Values estimated by a neural network for known or invented materials

crystal & symmetry & functional & bulk elastic modulus [GPa] \\
\hline
Pt8Co & No. 139 & ML-r²SCAN & 262 \\
In2Ge3S7 & No. 11 & ML-r²SCAN & 25.6 \\
Na5Ca5CuAg & I-42m & ML-r²SCAN & 14.5 \\
InAg2Sr & No. 194 & ML-r²SCAN & 43.9 \\
KLa2In4 & P3m1 & ML-PBEsol & 33.2 \\
Zn2AgPt & No. 123 & ML-r²SCAN & 147 \\
Na3Co4As4 & I-43m & ML-r²SCAN & 76 \\
CoNiBi2O8 & No. 10 & ML-r2SCAN+U & 150 \\